Estimated by a model fitted to DFT

ML-hybrid DFT (HSE06) gives a pair made of the H interstitial and the N interstitial in MgO a complex binding energy (positive = bound) for neutral pair from neutral constituents of 4.55 eV.
ML-estimated hybrid DFT (HSE06) gives Fe on Al's site next to interstitial Cr in α-Al2O3 (space group R-3c) a complex binding energy (positive = bound) for (Fe_Al–Cr_i)³⁺ formed from Fe_Al⁰ + Cr_i³⁺ of 0.25 eV.
surrogate hybrid DFT (HSE06) gives a pair made of Ag substituting for Si and Bi substituting for Si in zinc-blende SiC a complex binding energy (positive = bound) for (Ag_Si–Bi_Si)²⁻ formed from Ag_Si³⁻ + Bi_Si⁺ of 1.12 eV.
surrogate hybrid DFT (HSE06) predicts that Be on Hf's site next to interstitial N in monoclinic HfO2 (space group P21/c) (remark: shallow levels aren't counted) has a (+/0) CTL above the VBM of 2 eV.
ML-estimated DFT (r2SCAN) predicts that Sc-vacancy-assisted migration of Sc-site Be in bixbyite Sc2O3 (net charge -4) has a migration barrier of 2.12 eV.
ML-hybrid DFT (HSE06) predicts that a pair made of the Mn interstitial and the Zn self-interstitial in ZnO (remark: shallow levels aren't counted) has a (3+/2+) CTL above the VBM of 1.04 eV.
estimated hybrid DFT (HSE06) predicts that Si on Sn's site next to interstitial Fe in rutile SnO2 (space group P42/mnm) has a complex binding energy (positive = bound) for EF at the VBM of 0.51 eV.
ML-estimated hybrid DFT (HSE06) predicts that In on Zr's site next to a vacancy of O in HfZrO4 (space group Pc) (an ordered alloy) has a complex binding energy (positive = bound) for (In_Zr–v_O)⁻ formed from In_Zr⁻ + v_O⁰ of 0.98 eV.
ML-estimated hybrid DFT (HSE06) gives a pair made of Ga substituting for W and Mn substituting for W in 2H-WSe2 (remark: shallow levels aren't counted) an acceptor ionization energy (0/-) of 0.35 eV.
ML-predicted hybrid DFT (HSE06) gives a pair made of a substitutional Bi dopant and a substitutional O dopant in Si a complex binding energy (positive = bound) for (Bi_Si–O_Si)⁻ formed from Bi_Si⁰ + O_Si⁻ of 1.92 eV.
surrogate hybrid DFT (HSE06) predicts that a pair made of Ti substituting for Zr and the N interstitial in monoclinic ZrO2 (space group P2_1/c, monoclinic) has a complex binding energy (positive = bound) for (Ti_Zr–N_i)³⁺ formed from Ti_Zr⁰ + N_i³⁺ of 0.95 eV.
ML-estimated hybrid DFT (HSE06) gives an I-vacancy complex in diamond (C) a complex binding energy (positive = bound) for (I_C–v_C)²⁻ formed from I_C⁻ + v_C⁻ of 9.87 eV.